Machine-learning estimates, not calculations

I-42d CuBS2(110)/R-3c ZnCO3(10-14) by surrogate r2SCAN+rVV10 => separation work 0.6 J m⁻²
I4/mmm TiAl3(101)/C2/m TaTe2(20-1) by surrogate r2SCAN+rVV10 => separation work 1.3 J m⁻²
P21/c MoO2(10-1) on P6422 TaSi2(0001) by surrogate r2SCAN+rVV10 => separation work 2.3 J m⁻²
Pm-3m SrTl(110)/Pnnm CrB4(100) by surrogate r2SCAN+rVV10 => separation work 2.3 J m⁻²
Fm-3m VN(100) on P42/mnm CoGa3(001) by surrogate r2SCAN+rVV10 => separation work 1.7 J m⁻²
R-3c PrAlO3(01-12)/Fm-3m SrO(100) by surrogate r2SCAN+rVV10 => separation work 1.3 J m⁻²
I4/mmm Bi2O2Se(103)/Fm-3m GeTe(110) by surrogate r2SCAN+rVV10 => separation work 0.6 J m⁻²
P6_3/mmc AuSn(10-10)/Pm-3m LaSn3(111) by surrogate r2SCAN+rVV10 => separation work 1.3 J m⁻²